Estimated by a model fitted to DFT

| compound | symmetry | system | theory | remark | result |
|---|---|---|---|---|---|
| HfO2 | Pca21 | Zr on Hf's site next to interstitial F | surrogate hybrid DFT (HSE06) | shallow levels aren't counted | acceptor level (0/-) below Ec 4.88 eV |
| molybdenite (MoS2) | P6_3/mmc | F replacing S paired with an interstitial vanadium atom | ML-hybrid DFT (HSE06) | shallow levels aren't counted | donor level (+/0) below Ec 0.44 eV |
| ZnTe | F-43m | Sr on Zn's site next to interstitial H | ML-estimated hybrid DFT (HSE06) | shallow levels aren't counted | transition level (+/-) below Ec 1.05 eV |
| sinoite (N2OSi2) | - | Zn–H complex (Zn_Si–H_i) | ML-predicted hybrid DFT (HSE06) | shallow levels aren't counted | transition level (-/3-) below Ec 1 eV |
| AlN | - | Mn–Mn complex (Mn_Al–Mn_Al) | ML-estimated hybrid DFT (HSE06) | shallow levels aren't counted | acceptor level (0/-) below Ec 3.23 eV |
| AsGa | - | F–Lu complex (F_As–Lu_Ga) | surrogate hybrid DFT (HSE06) | shallow levels aren't counted | transition level (0/2-) below Ec 0.11 eV |
| m-O2Zr | - | Al–K complex (Al_Zr–K_i) | ML-hybrid DFT (HSE06) | shallow levels aren't counted | donor level (+/0) below Ec 4.53 eV |
| rhombohedral AlLaO3 | R-3c | Cd–N complex (Cd_Al–N_O) | ML-hybrid DFT (HSE06) | shallow levels aren't counted | transition level (2+/0) below Ec 3.76 eV |
| 2H-WSe2 | P63/mmc | C on Se's site next to interstitial F | ML-predicted hybrid DFT (HSE06) | shallow levels aren't counted | double acceptor level (-/2-) below Ec 0.34 eV |
| wurtzite ZnO | P63mc | Ga on Zn's site next to interstitial vanadium (V, which isn't a vacancy) | estimated hybrid DFT (HSE06) | shallow levels aren't counted | transition level (4+/3+) below Ec 1.73 eV |
| monoclinic GaInO4Zn | P2/m | Ga–Zn complex (Ga_O–Zn_Ga), atomically ordered alloy | estimated hybrid DFT (HSE06) | shallow levels aren't counted | transition level (4+/2+) below Ec 1.52 eV |
| GaN | - | F–Li complex (F_i–Li_i) | estimated hybrid DFT (HSE06) | shallow levels aren't counted | transition level (2+/0) below Ec 2.92 eV |
| AlAs | - | Hf–Mn complex (Hf_Al–Mn_i) | estimated hybrid DFT (HSE06) | shallow levels aren't counted | triple donor level (3+/2+) below Ec 2.02 eV |
| monoclinic ordered Hf0.5Zr0.5O2 | Pc | Be–H complex (Be_Hf–H_i), atomically ordered alloy | ML-predicted hybrid DFT (HSE06) | shallow levels aren't counted | double donor level (2+/+) below Ec 4.96 eV |
| 4H-CSi | P6_3mc | N–Te complex (N_C–Te_Si) | estimated hybrid DFT (HSE06) | shallow levels aren't counted | double donor level (2+/+) below Ec 2.03 eV |
| zircon-type HfO4Si | - | Si–Sn complex (Si_Hf–Sn_Hf) | estimated hybrid DFT (HSE06) | shallow levels aren't counted | donor level (+/0) below Ec 6.63 eV |
| Cu2O | Pn-3m | interstitial F next to interstitial vanadium (V, which isn't a vacancy) | ML-estimated hybrid DFT (HSE06) | shallow levels aren't counted | donor level (+/0) below Ec 0.52 eV |
| CuAu-type In0.5Ga0.5As | - | Ge–Nb complex (Ge_In–Nb_Ga), atomically ordered alloy | ML-estimated hybrid DFT (HSE06) | shallow levels aren't counted | transition level (3+/+) below Ec 0.56 eV |
| beta-N4Si3 | - | Hf–Sn complex (Hf_Si–Sn_Si) | ML-estimated hybrid DFT (HSE06) | shallow levels aren't counted | transition level (0/2-) below Ec 1.79 eV |